Rough figures, taken from calculations and perturbed at random.

Checked the approximate r2SCAN complex binding energy (positive = bound) for (Ti_Hf-Va_O)^{1-} from Ti_Hf^{1-} + Va_O^{0} for a complex of Hf-site Ti and a vacant O site in HfO2 (hafnia) (Pca21) and got -0.1 eV.
Applied to Mo on In's site next to Zn on In's site in bixbyite In2O3 (Ia-3), approximate PBE0 gives the complex binding energy (positive = bound) for (Mo_In-Zn_In)^{2+} from Mo_In^{3+} + Zn_In^{1-} as 1.42 eV.
Question: For a complex of S-site C and S-site F in 2H-molybdenum disulphide (P63/mmc), what is the complex binding energy (positive = bound) for (C_S-F_S)^{0} from C_S^{0} + F_S^{0} in approximate HSE06? Answer: about 0.89 eV.
Turning to a complex of Al-site C and a vacant Al site in α-aluminum oxide (R-3c) (remark: the host may rearrange around v_Al(+1); v_Al can rearrange into a lower defect), the approximate PBE0 complex binding energy (positive = bound) for (C_Al-Va_Al)^{2+} from C_Al^{1+} + Va_Al^{1+} amounts to 1.55 eV.
The value we adopt for the approximate r2SCAN complex binding energy (positive = bound) for (Ba_Hf-Si_Hf)^{1+} from Ba_Hf^{1+} + Si_Hf^{0} of Ba on Hf's site next to Si on Hf's site in monoclinic HfO2 (P21/c) (remark: the host may rearrange around Ba_Hf–Si_Hf(+1); a lower state of Ba_Hf–Si_Hf(+1) may be missing; the host may rearrange around Ba_Hf(+1); a lower state of Ba_Hf(+1) may be missing) is about 1.45 eV.
With the approximate HSE06 functional, the complex binding energy (positive = bound) for (C_O-Si_Zr)^{2-} from C_O^{2-} + Si_Zr^{0} for C on O's site next to Si on Zr's site in monoclinic ZrO2 (P21/c) works out to about 1.03 eV.
The complex binding energy (positive = bound) for n-type limit, E_F = E_c for P on Si's site next to P on Si's site in α-quartz SiO2 (P3221) (remark: the host may rearrange around P_Si–P_Si(-2)), according to approximate HSE06, is about 0.80 eV.
For a complex of In-site Ga and In-site Sn in bixbyite indium(III) oxide, approximate HSE06 gives the complex binding energy (positive = bound) for E_F = E_v + E_g/2 as about -0.03 eV.
Checked the approximate HSE06 complex binding energy (positive = bound) for n-type limit, E_F = E_c for Ga on Si's site next to interstitial Si in diamond cubic Si (Fd-3m) (remark: Ga_Si–Si_i(+1) has rearranged away from the named sites) and got about 0.8 eV.
